SrSiSn3 in I4mm; ML-r²SCAN; longitudinal sound velocity vL: 3.27 km s⁻¹
RuAu3 in P-1; ML-r²SCAN+U+rVV10; longitudinal sound velocity vL: 3.58 km s⁻¹
MnCoP2OsPd in C2/m; ML-r²SCAN; longitudinal sound velocity vL: 5.31 km s⁻¹
Ac2O2S in P-3m1; ML-r²SCAN; longitudinal sound velocity vL: 4.60 km s⁻¹